Estimates for ideal, clean interfaces

Sn(100) [I41/amd] with a NbN(10-11) [P-6m2] overlayer by estimated r2SCAN+rVV10 => work of separation (WoS) 2.75 J m⁻²
Na(110) deposited on LiCl(001) (rock salt type) by estimated r2SCAN+rVV10 (remark: this method failed a lab check: a work of adhesion's change between two substrates) => interfacial cleavage energy 0.25 J m⁻²
Fe(111) [Im-3m] with a Pt2Ge3(001) [Pnma] overlayer by estimated r2SCAN+rVV10 => work of separation (WoS) 3.44 J m⁻²
P63/mmc Co(10-10) on I4/mcm Mo5Ge3(110) by estimated r2SCAN+rVV10 => work of separation (WoS) 4.04 J m⁻²
RuO2(100) [P42/mnm] with a ZrRu(100) [Pm-3m] overlayer by estimated r2SCAN+rVV10 => work of separation (WoS) 5.36 J m⁻²
ScAl3C3(0001) [P63/mmc] with a ZrSiO4(100) [I41/amd] overlayer by estimated r2SCAN+rVV10 => work of separation (WoS) 1.79 J m⁻²
Be(0001) on Ni2Si(101) (Co2Si structure) by estimated r2SCAN+rVV10 (remark: this method has passed no lab check, and failed one on pairs that react) => interfacial cleavage energy 3.38 J m⁻²
Ti2InN(0001) [P63/mmc] with a Cu2GeTe3(010) [Imm2] overlayer by estimated r2SCAN+rVV10 => work of separation (WoS) 2.59 J m⁻²
ZnGa2O4(111) [Fd-3m] with a MgPd(111) [Pm-3m] overlayer by estimated r2SCAN+rVV10 (remark: this method failed a lab check: work of separation) => work of separation (WoS) 3.02 J m⁻²
R-3m AgScO2(0001) on I41/a SrWO4(101) by estimated r2SCAN+rVV10 => work of separation (WoS) 1.13 J m⁻²
AlInN2(010) [Pmc21] [wurtzite (10-10)] with a NbRh3(111) [Pm-3m] overlayer by estimated r2SCAN+rVV10 (remark: this method failed a lab check: work of separation) => work of separation (WoS) 2.91 J m⁻²
Ce(111) deposited on BiOCl(001) (matlockite type) by estimated r2SCAN+rVV10 (remark: this method failed a lab check: a work of adhesion's change between two substrates) => interfacial cleavage energy 1.02 J m⁻²